Within ML-DFT-r2SCAN, Au₂Ga on top of AlP(001) is found to have a specific interfacial energy of 0.48 J m-2.
Within ML-DFT-r2SCAN, Nb3Au2 on β-Ga2O3(001) is found to have a specific interfacial energy of -0.41 J m-2.